Estimated by a model fitted to DFT

monoclinic HfO2 [P21/c], interstitial Fe next to interstitial H by ML-estimated HSE06 → binding energy (positive if they attract) (between neutral defects) 1.86 eV
β-Si3N4 [#176], Ga_N–O_i complex by ML-predicted HSE06 → binding energy (positive if they attract) (Ga_N(+3) + O_i(+1) → Ga_N–O_i(+4)) 3.32 eV
zinc-blende InP [F-43m], O on P's site next to Ti on In's site by estimated HSE06 → binding energy (positive if they attract) (between neutral defects) 0.61 eV
ZnSe (zinc selenide), vacancy-mediated Sb diffusion on the Zn sublattice, +1 charge state by surrogate HSE06 → migration barrier 1.89 eV
monoclinic ZrO2, As_Zr–Li_Zr complex by estimated HSE06 → binding energy (positive if they attract) (Fermi level at the host's own trapped hole's level) 0.13 eV
MgO (magnesium oxide), Be_Mg–H_i complex by ML-HSE06 → binding energy (positive if they attract) (Be_Mg(0) + H_i(+1) → Be_Mg–H_i(+1)) 1.17 eV
Si [Fd-3m], W migration by the interstitial mechanism, diamond-cubic, charge 0 by estimated HSE06 → migration barrier 2.08 eV
Al2O3 [C2/m], I migration by the interstitial mechanism, θ-phase, charge +3 by surrogate HSE06 → migration barrier 1.43 eV
WS2 [P63/mmc], As migration by the interstitial mechanism, bulk 2H, charge +3 by ML-predicted HSE06 → migration barrier 1.28 eV
GaP [F-43m], Ni migration by the interstitial mechanism, zinc-blende, charge +1 by ML-HSE06 → migration barrier 0.41 eV
Pt, vacancy-mediated Ge diffusion on the Pt sublattice by ML-predicted r²SCAN → migration barrier 0.95 eV
AlN (aluminum nitride), Co_i–H_i complex by surrogate HSE06 → binding energy (positive if they attract) (Co_i(+1) + H_i(-1) → Co_i–H_i(0)) 1.07 eV
β-Ga2O3 [#12], pair made of a substitutional Fe impurity at the Ga site and vanadium at an interstitial site by ML-estimated HSE06 → binding energy (positive if they attract) (Fe_Ga(-1) + vanadium_i(+1) → Fe_Ga–vanadium_i(0)) 0.91 eV
4H-SiC, Al_C–Sn_Si complex by surrogate HSE06 → binding energy (positive if they attract) (Fermi level at mid-gap) -0.12 eV
wurtzite BeO [#186], Ge_Be–Ge_Be complex by ML-estimated HSE06 (remark: shallow levels aren't counted) → transition level above valence band (0/-2) 7.76 eV
CdTe (cadmium telluride), Cr_i–H_i complex by ML-estimated HSE06 → binding energy (positive if they attract) (Cr_i(+2) + H_i(+1) → Cr_i–H_i(+3)) -0.4 eV
InGaZnO4 (indium gallium zinc oxide) [#10], Ag_Zn–Al_In complex, an ordered alloy by ML-predicted HSE06 (remark: shallow levels aren't counted) → transition level above valence band (0/-1) 1.03 eV
HfZrO4 (hafnium zirconium oxide) [#7], Ge_Zr–Y_Zr complex, an ordered alloy by surrogate HSE06 → binding energy (positive if they attract) (Ge_Zr(+1) + Y_Zr(-1) → Ge_Zr–Y_Zr(0)) 0.36 eV
GaN (gallium nitride), C_i–N_i complex by ML-predicted HSE06 (remark: shallow levels aren't counted) → transition level above valence band (0/-1) 2.83 eV
bixbyite In2O3 [#206], Ni_i–O_i complex by estimated HSE06 (remark: shallow levels aren't counted) → transition level above valence band (+2/0) 1.61 eV
zinc-blende SiGe [F-43m], B on Ge's site next to interstitial C, an ordered alloy by ML-predicted HSE06 → binding energy (positive if they attract) (between neutral defects) 1.5 eV
anatase TiO2 [I41/amd], Ca on Ti's site next to interstitial C by ML-estimated HSE06 (remark: shallow levels aren't counted) → transition level above valence band (-1/-2) 3.62 eV
2H-MoS2 [P63/mmc], Cl on S's site next to interstitial O by estimated HSE06 (remark: shallow levels aren't counted) → transition level above valence band (+1/0) 0.92 eV
cubic diamond (C), pair made of substitutional vanadium and substitutional vanadium by ML-predicted HSE06 → binding energy (positive if they attract) (vanadium_C(0) + vanadium_C(0) → vanadium_C–vanadium_C(0)) 1.76 eV
A-La2O3, Cl_O–O_i complex by surrogate HSE06 → binding energy (positive if they attract) (Cl_O(-1) + O_i(-2) → Cl_O–O_i(-3)) 0.57 eV
Ge, Al_Ge–Zn_Ge complex by ML-HSE06 → binding energy (positive if they attract) (Al_Ge(-1) + Zn_Ge(-2) + h⁺ → Al_Ge–Zn_Ge(-2)) -0.41 eV
α-quartz SiO2, Cd_Si–Cu_i complex by estimated HSE06 → binding energy (positive if they attract) (Cd_Si(0) + Cu_i(+1) → Cd_Si–Cu_i(+1)) 3.07 eV
zinc-blende GaSb [F-43m], Sr on Ga's site next to a vacancy of Ga by estimated HSE06 (remark: shallow levels aren't counted) → transition level below conduction band (0/-1) 0.7 eV
wurtzite ZnO [P63mc], interstitial Li next to interstitial Ni by surrogate HSE06 → binding energy (positive if they attract) (Fermi level at the conduction band's bottom) 0.13 eV
rutile GeO2 [#136], Se interstitial migration, neutral by surrogate r²SCAN → migration barrier 0.83 eV